Estimates, from a fitted model

ML-estimated band gap energy [electron-volts]
CdK4Te3: 2.6
LaNaGeO4: 5.2
Co2S4Zn: 1.0
Pb2Al3LaO8: 4.2
K4Zn0.5Hg0.5P2: 1.5
GdKSiO4: 6.4
KCsO: 2.3
Ag2GeMgS4: 2.7